AlLiMo$_4$O$_8$ [F-43m, No. 216] by ML-r2SCAN+U+rVV10 => estimated band gap 3.01 eV
C$_4$N$_2$ScTi$_5$ [Pmmm, No. 47] by ML-DFT-r2SCAN => estimated band gap 0.00 eV
Ag$_2$Cl$_6$CsIn [R3, No. 146] by ML-r2SCAN+rVV10 => estimated band gap 2.16 eV
AlS$_4$Y$_5$ [I4/m, No. 87] by ML-DFT-r2SCAN => estimated band gap 0.00 eV